Estimates, from a fitted model

ML-estimated bulk modulus [GPa]
YP12Cu4 92
Mg0.85Ca0.15O 149
AlGeNbTi 143
Sr0.95Ba0.05TiO3 169
AgI2K 16.3
CeGeO4 171
Li3O8RhV2 76
EuRh4Sb12 92
H13Mg4Mn2Rb 45.0
Cl3O5Ti3 38.2
F6MgSr2 72
Ti3Si0.7Sb0.3 124
Mo3.9552P0.9888Si2.824B0.232 225
Co2Mn2Ni5Pd 161
CaFe2 78
Cd2Fe2In7 64